Surrogate-model predictions

{"compound": "CaAg(010) (Cmcm) on top of ErMg(100) (Pm-3m)", "method": "ML-estimated r²SCAN+rVV10", "interfacial work of separation [J/m²]": 1.38}
{"compound": "NbTe4(110) (P4/mcc) on top of NiSi2(110) (Fm-3m)", "method": "ML-estimated r²SCAN+rVV10", "interfacial work of separation [J/m²]": 0.65}
{"compound": "Cr3C2(100) (Pnma) on top of Rb2Se(110) (Fm-3m)", "method": "ML-estimated r²SCAN+rVV10", "remark": "this method failed a lab check: work of separation", "interfacial work of separation [J/m²]": 1.28}
{"compound": "Co-terminated FeSi-structured CoSi(111)/Be(0001) interface", "method": "ML-estimated r²SCAN+rVV10", "remark": "this method has passed no lab check, and failed one on pairs that react", "interfacial work of separation [J/m²]": 2.92}
{"compound": "Ba3V2O8(0001) (R-3m) on top of BaSnO3(100) (Pm-3m)", "method": "ML-estimated r²SCAN+rVV10", "interfacial work of separation [J/m²]": 0.84}
{"compound": "Hf(0001) (P63/mmc) on top of Ni3P(101) (I-4)", "method": "ML-estimated r²SCAN+rVV10", "interfacial work of separation [J/m²]": 4.71}
{"compound": "Cmcm CaAg(010) on I-42d AgAlSe2(101)", "method": "ML-estimated r²SCAN+rVV10", "remark": "this method failed a lab check: work of separation", "interfacial work of separation [J/m²]": 1.32}
{"compound": "Nb3Au(110) (Pm-3n) on top of Pd3S(001) (Cmcm)", "method": "ML-estimated r²SCAN+rVV10", "interfacial work of separation [J/m²]": 4.55}